Estimates, from a fitted model

Columns: ML-estimated fundamental band gap [electronvolts]; ML-estimated Debye temperature [kelvins]
Sr2Lu6V4O21 (strontium lutetium vanadium oxide) is 3.18 387
HgBeC (mercury beryllium carbide) is 0.96 324
MnCo1.56Fe0.44O4 is 1.25 496
TlEuCl3 (thallium europium chloride) is 2.57 160
Ag3SeBr0.4I0.6 [Pm-3m] is 0.89 138
Ce3 F1 O8 Si2 is 3.73 461
GaP0.06Sb0.94 is 0.72 277
Ta0.5Hf0.78N0.5O1.22 is 1.22 419
Ge1 Pt1 S3 is 1.96 215
BaNd2Te4 (barium neodymium telluride) is 1.43 176
LiGa0.5In0.5Te2 (lithium gallium indium telluride) is 1.82 185
B3 Cu4 Ho1 O10 is 2.58 458
Ba4 Cu2 Li4 O17 W3 is 2.42 359
Sr0.15Zn2.85Hg2SeO4 is 1.71 239
Pd0.7Pt0.3Cl2 (palladium platinum chloride) is 1.62 156
Cu0.9409Tl0.0601Ga4.386Se8.613 (copper thallium gallium selenide) is 1.72 241
Na0.12K2.88As (sodium potassium arsenide) is 0.96 194
CsTi0.19W1.81O6 (cesium titanium tungsten oxide) is 3.26 291
As1 Ce1 S4 is 2.11 253
Mo1 O7 Sb2 Sr1 is 3.15 275
Ni7Ir6O19 (nickel iridium oxide) is 0.67 383
CuCON is 4.03 210
As2 Be1 Si1 is 1.70 457
KPb2F5 (potassium lead fluoride) [I4/mcm] is 5.24 206